| Crystal | Symmetry | Case | Functional | Remark | Result |
|---|---|---|---|---|---|
| 1L-MoSi<sub>2</sub>N<sub>4</sub>/RuO<sub>2</sub> (110) | - | - | ML-r2SCAN+rVV10 with HSE06 band edges | this method failed a lab check | E<sub>c</sub> − E<sub>F</sub> at the interface 1.49 eV |
| tetragonal Mo | I4<sub>1</sub>/amd | dilute Cu dopant | ML-r²SCAN | - | heat of solution ΔH<sub>sol</sub> from the pure element 1.05 eV |
| triclinic B<sub>12</sub>Ba<sub>8</sub>Ga<sub>10</sub>O<sub>41</sub> | P-1 | point defect O<sub>i</sub> | ML-HSE | further charges may be stable | trap level E<sub>t</sub> − E<sub>v</sub> (-/0) 2.62 eV |
| Ti<sub>3</sub>Ga/CdS (0001) interface | - | - | ML-r²SCAN | - | interface energy -0.97 J m-2 |
| WC/AlGaN<sub>2</sub> (000-1) interface | - | - | ML-r²SCAN | - | interface energy 2.52 J m-2 |
| Te<sub>0.63</sub>Se<sub>0.26</sub>Si<sub>0.11</sub> glass | - | - | ML-r2SCAN+rVV10 | a learned potential made the glass | Young's modulus (Y) 16.8 GPa |
| Mg5O3 | P4/nmm | - | ML-r²SCAN | - | shear modulus μ 62 GPa |
| monoclinic Ag<sub>4</sub>In<sub>3</sub>Sn<sub>2</sub> | C2/m | - | ML-r²SCAN | - | shear modulus μ 13.9 GPa |
| tetragonal BaLa<sub>2</sub>O<sub>5</sub>Zn | I4/mcm | (102)-oriented surface | ML-r²SCAN | - | VBM depth below vacuum 4.24 eV |
| cubic BeTi | P2<sub>1</sub>3 | - | ML-r²SCAN | - | predicted band gap E<sub>g</sub> 0.00 eV |
| Fd-3m MgAl<sub>2</sub>O<sub>4</sub> (100) with a P6<sub>3</sub>/mmc InGaO<sub>3</sub> (11-20) overlayer, lattice match 2 | - | - | ML-r2SCAN+rVV10 | this method failed a lab check | work of interfacial separation 2.55 J m-2 |
| monoclinic CdCu<sub>2</sub>GeSe<sub>3</sub>Te | Cm | point defect Bi<sub>Se</sub>, at the allowed chemical potentials that minimize its formation energy | ML-r2SCAN+rVV10 with HSE06 band edges | further charges may be stable | formation energy with the Fermi level at midgap 1.65 eV |
| triclinic CrO<sub>6</sub>ScV<sub>2</sub> | P1 | - | ML-r2SCAN+U | - | heat of formation -2.82 eV per atom |
| hexagonal InSb | P6<sub>3</sub>mc | point defect C<sub>Sb</sub>, at the allowed chemical potentials that minimize its formation energy | ML-r2SCAN+rVV10 with HSE06 band edges | further charges may be stable | formation energy with the Fermi level at midgap 2.80 eV |
| amorphous Cu80Ni20 oxide | - | - | ML-r2SCAN+rVV10 | a learned potential made the glass | Young's modulus (Y) 76 GPa |
| monoclinic Ni<sub>2</sub>O<sub>8</sub>Sn<sub>3</sub> | C2/m | neutral point defect V<sub>O</sub>, O-rich limit | ML-r²SCAN | - | formation enthalpy 3.94 eV |